{"formula": "orthorhombic Ba3CaGe2", "sg": "Ibam", "xc": "ML-r2SCAN shifted to the HSE06 gap", "direct optical absorption coefficient α at λ = 589 nm [per μm]": 51}
{"formula": "orthorhombic (MnIn4)2ThOF4", "sg": "Pna2_1", "xc": "ML-r2SCAN+U+rVV10 shifted to the HSE06 gap", "direct optical absorption coefficient α at λ = 589 nm [per μm]": 32}
{"formula": "trigonal CaSnSeO6", "sg": "P312", "xc": "ML-r2SCAN shifted to the HSE06 gap", "direct optical absorption coefficient α at λ = 589 nm [per μm]": 0}
{"formula": "triclinic NaPr(IO3)4", "sg": "P-1", "xc": "ML-r2SCAN+rVV10 shifted to the HSE06 gap", "direct optical absorption coefficient α at λ = 589 nm [per μm]": 0}
{"formula": "In25O38", "sg": "P1", "xc": "ML-r2SCAN shifted to the HSE06 gap", "direct optical absorption coefficient α at λ = 589 nm [per μm]": 1}
{"formula": "monoclinic Sr3Be2O5", "sg": "P2_1/c", "xc": "ML-r2SCAN shifted to the HSE06 gap", "direct optical absorption coefficient α at λ = 589 nm [per μm]": 0}
{"formula": "Ti5Ni6Sb3O22", "sg": "P1", "xc": "ML-r2SCAN+U shifted to the HSE06 gap", "direct optical absorption coefficient α at λ = 589 nm [per μm]": 1}
{"formula": "Li2Ni3FeSc2O8", "sg": "P1", "xc": "ML-r2SCAN+U shifted to the HSE06 gap", "direct optical absorption coefficient α at λ = 589 nm [per μm]": 0}